Estimates, from a fitted model

# ML-estimated band gap E_g [electron volts]; ML-estimated coefficient of thermal expansion [10⁻⁶/K]; ML-estimated Debye temperature θ_D [K]; ML-estimated total thermal conductivity [W/(m K)]
Ca₀.₀₁Pb₀.₉₉S | 0.42 20.9 189 2.1
NaSr₂NdTi₄O₁₂ | 3.3 11.0 555 2.1
Tm0.3Ho0.7Ta2BiO8 | 3.6 7.2 370 1.3
LiIn₂CuTe₄ | 1.2 10.1 187 2.2
K₂CuBr₄ | 1.7 34.1 140 1.0
NaAlSnS₄ | 2.9 15.7 224 1.5
BaTl₂GeSe₄ | 1.7 16.2 148 0.45
Na2Mg2Ge2TeO10 | 4.3 12.1 500 2.7
Sr3Al2P4 | 2.0 11.4 334 2.4
LiMg₀.₁Zn₀.₉P | 2.1 15.5 491 5.6
SrAlSnH | 0.54 16.4 302 3.9
P-3m1 HfS₁.₈₆Te₀.₁₄ | 1.4 11.5 230 4.2
Tl5Ag14Se10 | 0.72 25.6 132 0.23
Ta₂PtS₇ | 0.8 12.4 237 11
RbBiTe3O8 | 3.2 18.6 222 0.9
Cs₂TeF₆ | 5.1 34.8 153 0.68